Surrogate-model predictions

{"compound": "VTc(100) [Pm-3m] covered by YSi(111) [Cmcm]", "method": "ML-estimated r2SCAN+rVV10", "work per unit area to separate the interface into two free surfaces [J/m2]": 4.35}
{"compound": "FePt(100) [P4/mmm] covered by Mo3Te4(10-11) [R-3]", "method": "ML-estimated r2SCAN+rVV10", "work per unit area to separate the interface into two free surfaces [J/m2]": 1.88}
{"compound": "LaRh(010) [Cmcm] covered by NbB(001) [Cmcm]", "method": "ML-estimated r2SCAN+rVV10", "work per unit area to separate the interface into two free surfaces [J/m2]": 2.58}
{"compound": "LaOBr(001) [P4/nmm] covered by Cu2ZnSiTe4(110) [I-42m]", "method": "ML-estimated r2SCAN+rVV10", "work per unit area to separate the interface into two free surfaces [J/m2]": 0.21}